A fitted model's guesses for materials that may not exist (not first-principles results):

Cmcm Y3Ge4(001) on Im-3m V(110) | ML-r2SCAN+rVV10 (remark: this method failed a lab check) | work of separation (WoS): 3.3 J m⁻²
P63/mmc Zr(0001) on Pbcn MgTe2O5(001) | ML-r2SCAN+rVV10 (remark: this method failed a lab check) | work of separation (WoS): 5.3 J m⁻²
P21 AsS2(100) on F-43m CdSe(110) | ML-r2SCAN+rVV10 (remark: this method failed a lab check) | work of separation (WoS): 0.3 J m⁻²
I4/m Ti5Te4(110) on Cmc21 Ge2N2O(110) | ML-r2SCAN+rVV10 (remark: this method failed a lab check) | work of separation (WoS): 1.3 J m⁻²
tungsten disilicide (001) (I4/mmm) on a zinc diselenide (100) (Pa$\bar{3}$) substrate | ML-r2SCAN+rVV10 (remark: this method failed a lab check) | work of separation (WoS): 1.5 J m⁻²
niobium(110) (Im$\bar{3}$m) on an YGe(010) (Cmcm) substrate | ML-r2SCAN+rVV10 (remark: this method failed a lab check) | work of separation (WoS): 2.6 J m⁻²
MgCu$_2$(100) (Fd$\bar{3}$m) on a titanium nickel tin (100) (F$\bar{4}$3m) substrate | ML-r2SCAN+rVV10 (remark: this method failed a lab check) | work of separation (WoS): 2.7 J m⁻²
disilicon dinitride oxide (110) (Cmc2$_1$) on a zinc orthostannate (001) (Imma) [spinel (100)] substrate | ML-r2SCAN+rVV10 (remark: this method failed a lab check) | work of separation (WoS): 2.4 J m⁻²
Ccce AuSn4(010) on Fd-3m Ge(100), fit 3 | ML-r2SCAN+rVV10 (remark: this method failed a lab check) | work of separation (WoS): 1.3 J m⁻²
nickel monoaluminide (110) (Pm$\bar{3}$m) on a boron suboxide (0001) (R$\bar{3}$m) substrate | ML-r2SCAN+rVV10 (remark: this method failed a lab check) | work of separation (WoS): 3.2 J m⁻²
Fm-3m Al(111) on P63/mmc Tc(10-10), fit 3 | ML-r2SCAN+rVV10 (remark: this method failed a lab check) | work of separation (WoS): 4.3 J m⁻²
hafnium oxide (100) (Pca2$_1$) on a thorium monophosphide (100) (Fm$\bar{3}$m) substrate | ML-r2SCAN+rVV10 (remark: this method failed a lab check) | work of separation (WoS): 1.7 J m⁻²
barium titanate (110) (P4mm) on a LiRhO$_2$(10$\bar{1}$4) (R$\bar{3}$m) substrate | ML-r2SCAN+rVV10 (remark: this method failed a lab check) | work of separation (WoS): 1.2 J m⁻²
calcium titanate (010) (Pnma) on a silicon carbide (110) (F$\bar{4}$3m) substrate | ML-r2SCAN+rVV10 (remark: this method failed a lab check) | work of separation (WoS): 2.5 J m⁻²
C2/m TaSb2(20-1) on Pnma SrZrO3(010) | ML-r2SCAN+rVV10 (remark: this method failed a lab check) | work of separation (WoS): 0.7 J m⁻²
xenon(110) (Fm$\bar{3}$m) on a platinum(II) sulfide (100) (P4$_2$/mmc) substrate | ML-r2SCAN+rVV10 (remark: this method failed a lab check) | work of separation (WoS): 0.2 J m⁻²
sodium hydride (100) (Fm$\bar{3}$m) on a barium orthovanadate (0001) (R$\bar{3}$m) substrate | ML-r2SCAN+rVV10 (remark: this method failed a lab check) | work of separation (WoS): 0.4 J m⁻²
magnesium orthosilicate (100) (Pnma) on a silicon(110) (Fd$\bar{3}$m) substrate | ML-r2SCAN+rVV10 (remark: this method failed a lab check) | work of separation (WoS): 0.9 J m⁻²
arsenic telluride (001) (C2/m) on a magnesium iodide (0001) (P$\bar{3}$m1) substrate | ML-r2SCAN+rVV10 (remark: this method failed a lab check) | work of separation (WoS): 0.2 J m⁻²
zinc selenide (111)A (F$\bar{4}$3m) on a beryllium oxide (100) (Fm$\bar{3}$m) substrate | ML-r2SCAN+rVV10 (remark: this method failed a lab check) | work of separation (WoS): 0.5 J m⁻²
ruthenium diantimonide (010) (Pnnm) on a copper aluminum oxide (10$\bar{1}$0) (P6$_3$/mmc) substrate | ML-r2SCAN+rVV10 (remark: this method failed a lab check) | work of separation (WoS): 0.5 J m⁻²
Ba$_3$TiS$_5$(001) (I4/mcm) on an AlInAs$_2$(001) (P$\bar{4}$m2) [zincblende (100)] substrate | ML-r2SCAN+rVV10 (remark: this method failed a lab check) | work of separation (WoS): 0.8 J m⁻²
molybdenum disulfide (0001) (R3m) on a ScPtSb(110) (F$\bar{4}$3m) substrate | ML-r2SCAN+rVV10 (remark: this method failed a lab check) | work of separation (WoS): 0.7 J m⁻²
tin(100) (I4$_1$/amd) on a cobalt sulfarsenide (010) (Pca2$_1$) substrate | ML-r2SCAN+rVV10 (remark: this method failed a lab check) | work of separation (WoS): 1.0 J m⁻²
sodium chloride (100) (Fm$\bar{3}$m) on a Ba$_3$In$_2$O$_6$(001) (I4/mmm) substrate | ML-r2SCAN+rVV10 (remark: this method failed a lab check) | work of separation (WoS): 0.6 J m⁻²
P4/mmm TiAlN2(001) [rock salt (100)] on Pm-3m YPt3(111) | ML-r2SCAN+rVV10 (remark: this method failed a lab check) | work of separation (WoS): 3.0 J m⁻²
niobium(110) (Im$\bar{3}$m) on a copper gallium sulfide (101) (I$\bar{4}$2d) substrate | ML-r2SCAN+rVV10 (remark: this method failed a lab check) | work of separation (WoS): 2.6 J m⁻²
Fm-3m RbI(100) on Pnma RbHgI3(010) | ML-r2SCAN+rVV10 (remark: this method failed a lab check) | work of separation (WoS): 0.2 J m⁻²
P63mc BeO(11-20) on R-3m Sr2NBr(10-14) | ML-r2SCAN+rVV10 (remark: this method failed a lab check) | work of separation (WoS): 0.9 J m⁻²
I41/amd YPO4(100) on C2221 Y3TaO7(110) | ML-r2SCAN+rVV10 (remark: this method failed a lab check) | work of separation (WoS): 1.7 J m⁻²
gallium nitride (110) (F$\bar{4}$3m) on a LaCu$_2$(10$\bar{1}$1) (P6/mmm) substrate | ML-r2SCAN+rVV10 (remark: this method failed a lab check) | work of separation (WoS): 2.3 J m⁻²
zinc indium selenide (100) (I$\bar{4}$) on a krypton difluoride (112) (I4/mmm) substrate | ML-r2SCAN+rVV10 (remark: this method failed a lab check) | work of separation (WoS): 1.3 J m⁻²